# Output of a DFT surrogate for real and hypothetical materials

[ML-r²SCAN+rVV10 with HSE06 band edges] monolayer ZrSe2 on Zr(0001) (remark: this method failed a lab check): Schottky barrier Φn = 0.32 eV
[ML-r²SCAN+rVV10 with HSE06 band edges] monolayer WSi2N4 on Pb(110) (remark: this method failed a lab check): Schottky barrier Φn = 0.63 eV
[ML-r²SCAN+rVV10 with HSE06 band edges] monolayer TiS3 on Rh(100) (remark: this method failed a lab check): Schottky barrier Φn = 0.12 eV
[ML-r²SCAN+rVV10 with HSE06 band edges] 1L PtSe2 contacted by PdTe2 (remark: this method failed a lab check): Schottky barrier Φn = 0.75 eV
[ML-r²SCAN+rVV10 with HSE06 band edges] 1L SnO contacted by Pt(110) (remark: this method failed a lab check): Schottky barrier Φn = 2.16 eV
[ML-r²SCAN+rVV10 with HSE06 band edges] 1L ZrNCl contacted by Rh(100) (remark: this method failed a lab check): Schottky barrier Φn = 0.16 eV
[ML-r²SCAN+rVV10 with HSE06 band edges] 1L InSe contacted by Tl(0001) (remark: this method failed a lab check): Schottky barrier Φn = 0.04 eV
[ML-r²SCAN+rVV10 with HSE06 band edges] 1L ZrS2 contacted by Rh(110) (remark: this method failed a lab check): Schottky barrier Φn = 0.65 eV
[ML-r²SCAN+rVV10 with HSE06 band edges] 1L GaTe contacted by Ga(010) (remark: this method failed a lab check): Schottky barrier Φn = 0.66 eV
[ML-r²SCAN+rVV10 with HSE06 band edges] 1L MoTe2 contacted by ZrSiTe (remark: this method failed a lab check): Schottky barrier Φn = 1.17 eV
[ML-r²SCAN+rVV10 with HSE06 band edges] 1L ZrS3 contacted by VTe2 (remark: this method failed a lab check): Schottky barrier Φn = 0.27 eV
[ML-r²SCAN+rVV10 with HSE06 band edges] 1L WSSe (S side down) contacted by PtTe2 (remark: this method failed a lab check): Schottky barrier Φn = 0.44 eV
[ML-r²SCAN+rVV10 with HSE06 band edges] 1L WSSe (S side down) contacted by TiS2 (remark: this method failed a lab check): Schottky barrier Φn = 1.69 eV
[ML-r²SCAN+rVV10 with HSE06 band edges] 1L MoSe2 contacted by Pt3Sn(111) (remark: this method failed a lab check): Schottky barrier Φn = 0.82 eV
[ML-r²SCAN+rVV10 with HSE06 band edges] 1L MoSi2N4 contacted by As(0001) (remark: this method failed a lab check): Schottky barrier Φn = 0.87 eV
[ML-r²SCAN+rVV10 with HSE06 band edges] monolayer h-BN on Pt(100) (remark: this method failed a lab check): Schottky barrier Φn = 3.86 eV